Formula, Method, Remark, Electron barrier [eV]
orthorhombic Mo2C(010)/rhombohedral Ga2O3(10-11), ML-r²SCAN+rVV10 with HSE06 band edges, this method failed a lab check, 0.6